Surrogate-model predictions

Task: estimate the estimated r²SCAN+rVV10 result for hexagonal Hf(10-11) covered by bcc Na(111).
Answer: ideal work of separation 1.22 J/m^2

Q: What does estimated r²SCAN+rVV10 give for Fm-3m TiN(100) on C2/m SrBi2O4(100) (remark: this method failed a lab check: work of separation)?
A: The ideal work of separation is 0.68 J/m^2.

Q: What does estimated r²SCAN+rVV10 give for P63/mmc NiAs(10-10) on I-42d SiO2(100) (remark: this method failed a lab check: work of separation)?
A: The ideal work of separation is 1.4 J/m^2.

Task: estimate the estimated r²SCAN+rVV10 result for P6422 TaSi2(0001) on P-31m Ta2N(10-10).
Answer: ideal work of separation 4.25 J/m^2

Task: estimate the estimated r²SCAN+rVV10 result for Im-3m Li(100) on Fd-3m HfMo2(110).
Answer: ideal work of separation 2.1 J/m^2

Task: estimate the estimated r²SCAN+rVV10 result for tetragonal Sn(110) covered by tetragonal CoGa3(100).
Answer: ideal work of separation 1.57 J/m^2

Q: What does estimated r²SCAN+rVV10 give for orthorhombic Si2N2O(110) covered by rhombohedral RbDyO2(10-14)?
A: The ideal work of separation is 1.59 J/m^2.

Task: estimate the estimated r²SCAN+rVV10 result for cubic KBr(100) covered by hexagonal Tc(0001) (remark: this method failed a lab check: work of separation).
Answer: ideal work of separation 0.49 J/m^2

Task: estimate the estimated r²SCAN+rVV10 result for orthorhombic AlInN2(100) [wurtzite (11-20)] covered by cementite-type Cr3C(010) (remark: this method failed a lab check: work of separation).
Answer: ideal work of separation 3.63 J/m^2

Task: estimate the estimated r²SCAN+rVV10 result for hexagonal TiSe(10-10) covered by orthorhombic VB(010).
Answer: ideal work of separation 2.93 J/m^2

Task: estimate the estimated r²SCAN+rVV10 result for rhombohedral RbLaSe2(0001) covered by C15 YRh2(111) (remark: this method failed a lab check: work of separation).
Answer: ideal work of separation 0.65 J/m^2

Q: What does estimated r²SCAN+rVV10 give for tetragonal Nb3Si(100) covered by cubic VN(100)?
A: The ideal work of separation is 2.84 J/m^2.

Task: estimate the estimated r²SCAN+rVV10 result for monoclinic LaNbO4(110) covered by 1T-PtTe2(0001) (remark: this method failed a lab check: work of separation).
Answer: ideal work of separation 0.43 J/m^2

Q: What does estimated r²SCAN+rVV10 give for SiO2(001) [P4_12_12] covered by monoclinic NbTe2(10-1) (remark: this method failed a lab check: work of separation)?
A: The ideal work of separation is 1.04 J/m^2.

Task: estimate the estimated r²SCAN+rVV10 result for P6/mmm MgB2(10-11) on Pm-3m PrCd(100).
Answer: ideal work of separation 2.34 J/m^2

Q: What does estimated r²SCAN+rVV10 give for fcc Pd(100) covered by cubic ZrIr3(100)?
A: The ideal work of separation is 5.61 J/m^2.

Q: What does estimated r²SCAN+rVV10 give for orthorhombic LaOS(110) covered by Td-WTe2(001) (remark: this method failed a lab check: work of separation)?
A: The ideal work of separation is 0.47 J/m^2.

Task: estimate the estimated r²SCAN+rVV10 result for tetragonal Y2BiO2(001) covered by CrB-type NiB(010).
Answer: ideal work of separation 2.77 J/m^2

Q: What does estimated r²SCAN+rVV10 give for the rock salt-structured ZrN(001)–Fe(110) interface (remark: this method has passed no lab check, and failed one on pairs that react)?
A: The ideal work of separation is 2.89 J/m^2.

Q: What does estimated r²SCAN+rVV10 give for Fm-3m VH2(110) on Fm-3m SrS(100) (remark: this method failed a lab check: work of separation)?
A: The ideal work of separation is 1.11 J/m^2.

Q: What does estimated r²SCAN+rVV10 give for Pbcn Mo2C(101) on P63/mmc MoTe2(0001) (remark: this method failed a lab check: work of separation)?
A: The ideal work of separation is 1.5 J/m^2.

Task: estimate the estimated r²SCAN+rVV10 result for monoclinic Ta6S(100) covered by B2 TiTc(110).
Answer: ideal work of separation 4.18 J/m^2

Q: What does estimated r²SCAN+rVV10 give for rock-salt LiI(100) covered by fcc Cu(111) (remark: this method failed a lab check: work of separation)?
A: The ideal work of separation is 0.46 J/m^2.

Q: What does estimated r²SCAN+rVV10 give for orthorhombic SrRuO3(100) covered by cubic NiAl(110)?
A: The ideal work of separation is 2.35 J/m^2.

Task: estimate the estimated r²SCAN+rVV10 result for hexagonal MgB2(10-11) covered by TiSi2(010) [Fddd].
Answer: ideal work of separation 2.52 J/m^2

Task: estimate the estimated r²SCAN+rVV10 result for hexagonal WC(10-10) covered by bcc Cs(100).
Answer: ideal work of separation 1 J/m^2

Q: What does estimated r²SCAN+rVV10 give for cubic InP(111)B covered by hexagonal NbB2(0001) (remark: this method failed a lab check: work of separation)?
A: The ideal work of separation is 3.64 J/m^2.

Task: estimate the estimated r²SCAN+rVV10 result for Fm-3m Cu(110) on Fd-3m Ge(111) (remark: this method failed a lab check: work of separation).
Answer: ideal work of separation 2.46 J/m^2

Q: What does estimated r²SCAN+rVV10 give for the SiO2(111) (α-cristobalite type)–Mg(0001) interface (remark: this method failed a lab check: a work of adhesion's change between two substrates)?
A: The ideal work of separation is 0.86 J/m^2.

Task: estimate the estimated r²SCAN+rVV10 result for hexagonal perovskite Ba5Nb4O15(0001) covered by orthorhombic TiGe2(010) (remark: this method failed a lab check: work of separation).
Answer: ideal work of separation 0.48 J/m^2

Task: estimate the estimated r²SCAN+rVV10 result for hexagonal Ho(10-10) covered by hexagonal NiSb(10-11).
Answer: ideal work of separation 3.32 J/m^2

Q: What does estimated r²SCAN+rVV10 give for cubic TmAu(111) covered by orthorhombic YGe(010)?
A: The ideal work of separation is 2.2 J/m^2.